| Compound | Space group | Theory | Absorptive part ε2 of the interband dielectric function averaged from 800 to 2500 nm |
|---|---|---|---|
| MgPd2Sn | Fm-3m, No. 225 | ML-r2SCAN | 5.6 |